Note: every value here is a machine-learned estimate of the named method's result; none was calculated or measured. Some random noise has been added.

Checked the surrogate r²SCAN segregation energy (minimum dopant energy over interface sites minus its energy within the semiconductor) for the sulfur interstitial at the junction of Re and Si(110) (remark: an idealized interface) and got -1.8 eV.
Going by surrogate HSE, the pairing energy (positive means attraction) for neutral defects for the Hᵢ–Li_In pair in zinc-blende indium phosphide (F4̄3m, cubic) should be about 2.36 eV.
Entry for Au(001)/Y<sub>2</sub>SiO<sub>5</sub>(-111) (X2 oxyorthosilicate structure) with 7.9 nitrogen atoms per square nanometre between film and substrate (remark: this method failed a lab check: a work of adhesion's change between two substrates): surrogate r²SCAN+rVV10 work of separation after relaxation = 0.5 J m-2.
The surrogate HSE functional places the binding energy (positive if they attract) (between neutral defects) for the complex formed by silicon replacing oxygen and carbon replacing germanium in rutile GeO2 (P42/mnm) at 3.0 eV.
Question: For substitutional selenium on the Si site at the interface of Si(110) with an overlayer of TaC (rock salt) (remark: an idealized interface), what is the segregation energy (minimum dopant energy over interface sites minus its energy within the semiconductor) in surrogate r²SCAN? Answer: -2.11 eV.
Result for the Re(0001)/TiO<sub>2</sub>(101) (rutile structure) interface with an amount of oxygen equivalent to 3/4 ML (remark: not checked against measurements), surrogate r²SCAN level, relaxed work of separation (cost per unit area of detaching the film, with the impurity on the more favourable face): 0.2 J m-2.
Next is one chromium atom in an interstitial position at the Si(100) face beneath a layer of Nb<sub>3</sub>Sn (remark: an idealized interface), where surrogate r²SCAN puts the segregation energy per dopant atom at about -3.1 eV.
In the case of As on O's site next to interstitial Zn in HfSiO4 (I41/amd), the E<sub>bind</sub> (positive means attraction) for neutral defects from surrogate HSE is 4.69 eV.
For Ni(111) in contact with AlN(10-10) (wurtzite structure) across an interface containing fluorine at 4.9 atoms per nm² (remark: not checked against measurements), the surrogate r²SCAN relaxed work of separation (impurity left on the energetically preferred surface) is 1.23 J m-2.
This section concerns zinc at an interstitial site at the junction of Ag and Si(110) (remark: an idealized interface), whose best-site segregation energy (interface minus semiconductor interior) in surrogate r²SCAN is about -1.9 eV.
In surrogate r²SCAN, the relaxed work of separation associated with Zn(0001) on Al-terminated Ti<sub>2</sub>AlC(0001) (211 MAX structure) with 0.89 ML of carbon trapped beneath the film (remark: not checked against measurements) is 0.48 J m-2.
Based on surrogate HSE, the binding energy (positive if they attract) (between neutral defects) for the Zr-Ni pair (Zr<sub>i</sub>–Ni<sub>i</sub>) in 4H-SiC is estimated at 2.09 eV.
Density functional theory with surrogate r²SCAN puts the relaxed work of adhesion for an interface holding phosphorus at a coverage of 2/3 ML between Sn(100) and TiSi<sub>2</sub>(001) (C49 structure) (remark: not checked against measurements) at about 0.4 J m-2.
For one tin atom in place of a host Ge atom placed at the Ti-on-Ge(100) interface (remark: an idealized interface), surrogate r²SCAN gives the segregation energy (best interface site versus semiconductor bulk, negative values favour pile-up) as about -0.7 eV.
The surrogate r²SCAN prediction for the segregation energy (negative when the best interface site is more stable than a site inside the semiconductor) of the carbon interstitial placed at the ScPt (relaxed from COD 1523662)-on-Si(111) interface (remark: an idealized interface) is -1.43 eV.
Modelling W(110) on ZrC(110) (rock salt structure) with fluorine at 4.8 atoms per nm² where the two meet (remark: this method has passed no lab check, and failed one on pairs that react) with surrogate r²SCAN+rVV10, one finds that the impurity-modified work of separation is 3.5 J m-2.
